Machine-learning estimates, not calculations

When Nb(110) on WSi2(110) (molybdenum disilicide structure) is calculated with ML-estimated r2SCAN+rVV10 (remark: this method has passed no lab check, and failed one on pairs that react), the work of separation is 4.66 J m-2.

When NiS(022̄1) [R3m] on a CuBS₂(110) [I4̄2d] substrate is calculated with ML-estimated r2SCAN+rVV10 (remark: this method failed a lab check: work of separation), the work of separation is 1 J m-2.

When ScRh₃(100) [Pm3̄m] on a ZnGa₂Te₄(100) [I4̄] substrate is calculated with ML-estimated r2SCAN+rVV10 (remark: this method failed a lab check: work of separation), the work of separation is 2.58 J m-2.

When P4/mbm Mo3B2(110) on Pmn21 Te2SO7(110) is calculated with ML-estimated r2SCAN+rVV10 (remark: this method failed a lab check: work of separation), the work of separation is 2.44 J m-2.

We ran ML-estimated r2SCAN+rVV10 on Mg₂Sn(110) [Fm3̄m] on a BeO(112̄0) [P6₃mc] substrate and found that its work of separation is 0.36 J m-2.

We ran ML-estimated r2SCAN+rVV10 on Sr₂NBr(101̄4) [R3̄m] on a Cu₂CdGeTe₄(110) [I4̄2m] substrate and found that its work of separation is 0.9 J m-2.

We ran ML-estimated r2SCAN+rVV10 on PbTiO₃(100) [P4mm] on a BN(0001) [P6₃/mmc] substrate and found that its work of separation is 0.43 J m-2.

We ran ML-estimated r2SCAN+rVV10 on Fd-3m LuIr2(111) on P63/mmc Be(10-11) and found that its work of separation is 4.4 J m-2.

We ran ML-estimated r2SCAN+rVV10 on SrMg(100) [Pm3̄m] on a SrCuAs(101̄0) [P6₃/mmc] substrate (remark: this method failed a lab check: work of separation) and found that its work of separation is 1.37 J m-2.

We ran ML-estimated r2SCAN+rVV10 on F-43m BeSe(111)A on P-31m InSiTe3(0001) and found that its work of separation is 0.37 J m-2.

When SrZrO₃(110) [Pm3̄m] on a FeSe₂(101) [Pnnm] substrate is calculated with ML-estimated r2SCAN+rVV10, the work of separation is 0.72 J m-2.

When Ta₂Ni(110) [I4/mcm] on a MoO₂(101) [P4₂/mnm] substrate is calculated with ML-estimated r2SCAN+rVV10, the work of separation is 4.32 J m-2.

When Hf₂Si(001) [I4/mcm] on a BN(110) [F4̄3m] substrate is calculated with ML-estimated r2SCAN+rVV10 (remark: this method failed a lab check: work of separation), the work of separation is 2.79 J m-2.

We ran ML-estimated r2SCAN+rVV10 on InGaN₂(010) [Pmc2₁] [wurtzite (10-10)] on a Rb₂PtC₂(101̄0) [P3̄m1] substrate and found that its work of separation is 0.87 J m-2.

When Pd₄Se(100) [P4̄2₁c] on an InF₃(011̄2) [R3̄c] substrate is calculated with ML-estimated r2SCAN+rVV10 (remark: this method failed a lab check: work of separation), the work of separation is 0.99 J m-2.

We ran ML-estimated r2SCAN+rVV10 on NbB(010) [Cmcm] on an InTaO₄(110) [P2/c] substrate (remark: this method failed a lab check: work of separation) and found that its work of separation is 2.71 J m-2.

When Mo₃B₂(110) [P4/mbm] on a MoTe₂(0001) [P6₃/mmc] substrate is calculated with ML-estimated r2SCAN+rVV10 (remark: this method failed a lab check: work of separation), the work of separation is 1.67 J m-2.

When K₂UO₄(001) [I4/mmm] on a Ba₂TiO₄(101̄) [P2₁/c] substrate is calculated with ML-estimated r2SCAN+rVV10, the work of separation is 0.52 J m-2.

When Cu₂HgGeS₄(110) [I4̄2m] on a Cu₂ZnGeS₄(110) [I4̄2m] substrate is calculated with ML-estimated r2SCAN+rVV10, the work of separation is 1.65 J m-2.

We ran ML-estimated r2SCAN+rVV10 on WC(101̄1) [P6̄m2] on a SiGe(110) [F4̄3m] substrate (remark: this method failed a lab check: work of separation) and found that its work of separation is 3.24 J m-2.

We ran ML-estimated r2SCAN+rVV10 on V₃Sb(100) [Pm3̄n] on a CdCl₂(0001) [R3̄m] substrate (remark: this method failed a lab check: work of separation) and found that its work of separation is 0.58 J m-2.

We ran ML-estimated r2SCAN+rVV10 on Nb₃Sn(100) [Pm3̄n] on a La₂Si₂O₇(011) [P2₁/c] substrate (remark: this method failed a lab check: work of separation) and found that its work of separation is 1.5 J m-2.

We ran ML-estimated r2SCAN+rVV10 on NiMnSb(110) [F4̄3m] on a ZnAl₂O₄(110) [Fd3̄m] substrate (remark: this method failed a lab check: work of separation) and found that its work of separation is 1.77 J m-2.

When PtSn(101̄0) [P6₃/mmc] on a BaTe₂(112) [I4/mcm] substrate is calculated with ML-estimated r2SCAN+rVV10 (remark: this method failed a lab check: work of separation), the work of separation is 0.91 J m-2.

We ran ML-estimated r2SCAN+rVV10 on ZrRh₃(100) [Pm3̄m] on an IrO₂(110) [P4₂/mnm] substrate and found that its work of separation is 3.98 J m-2.

When MoP(101̄0) [P6̄m2] on a CoGe₂(110) [Cmce] substrate is calculated with ML-estimated r2SCAN+rVV10, the work of separation is 2.63 J m-2.

When LiF(100) [Fm3̄m] on a SrS₂(001) [I4/mcm] substrate is calculated with ML-estimated r2SCAN+rVV10, the work of separation is 0.2 J m-2.

When MoO₂(101̄) [P2₁/c] on a MoP₂(010) [Cmc2₁] substrate is calculated with ML-estimated r2SCAN+rVV10, the work of separation is 1.66 J m-2.

We ran ML-estimated r2SCAN+rVV10 on SrMg₂N₂(0001) [P3̄m1] on a GeTe(100) [Fm3̄m] substrate and found that its work of separation is 0.9 J m-2.

When Fm-3m PmPo(100) on P4/mmm FePt(100) is calculated with ML-estimated r2SCAN+rVV10, the work of separation is 2.66 J m-2.

When R-3m Sb(0001) on P4bm Ba2TiSi2O8(100) is calculated with ML-estimated r2SCAN+rVV10 (remark: this method failed a lab check: work of separation), the work of separation is 0.31 J m-2.

We ran ML-estimated r2SCAN+rVV10 on Ga₂O₃(101̄1) [R3̄c] on a GeF₂(101) [P2₁2₁2₁] substrate and found that its work of separation is 1.32 J m-2.